Values estimated by a neural network for real and hypothetical materials (not simulated directly).

When Ba9Sr3Ti10Pt2O36 (Pc) is calculated with ML-r²SCAN, the density is 6.29 g/cm^3. We ran ML-r²SCAN on gallium iron copper silicide (Ga$_3$Fe$_{32}$CuSi$_8$) (P4/mmm, No. 123) and found that its density is 7.54 g/cm^3.